Estimates for ideal, clean interfaces

crystal; method; remark; work of separation [J/m²]
Cu₆Sn₅(100) (C2/c) grown on SrV₂O₆(001) (Pnma); ML-r²SCAN+rVV10; this method failed a lab check: work of separation; 0.6
P-3m1 SrMg2As2(0001) on Fddd Ag2SO4(001); ML-r²SCAN+rVV10; -; 1.4
Ni(110) (Fm3̄m) grown on PtGe₂(110) (Pnnm); ML-r²SCAN+rVV10; -; 3.5
P-3m1 ZrTe2(0001) on Cmcm Y3Ge4(001); ML-r²SCAN+rVV10; -; 0.9
LaRh₂(100) (Fd3̄m) grown on V₃Ge(100) (Pm3̄n); ML-r²SCAN+rVV10; -; 4.2
CaHBr(001) (P4/nmm) grown on CaGa₂As₂(101̄4) (R3̄m); ML-r²SCAN+rVV10; -; 0.3
Li₃As(101̄0) (P6₃/mmc) grown on Mg₄Ta₂O₉(0001) (P3̄c1); ML-r²SCAN+rVV10; -; 1
Y₂C(101̄4) (R3̄m) grown on K₂SO₄(001) (Pnma); ML-r²SCAN+rVV10; this method failed a lab check: work of separation; 0.6
NdGaO₃(110) (Pnma) grown on CuGaS₂(103) (I4̄2d); ML-r²SCAN+rVV10; -; 1.1
GeTe(110) (Fm3̄m) grown on Li₂AgSb(110) (F4̄3m); ML-r²SCAN+rVV10; -; 0.6
Pm-3m TiRu(100) on F-43m GaP(110); ML-r²SCAN+rVV10; this method failed a lab check: work of separation; 3.1
lithiophosphate-structured Li₃PO₄(010)/Cu(111) interface; ML-r²SCAN+rVV10; this method failed a lab check: a work of adhesion's change between two substrates; 0.6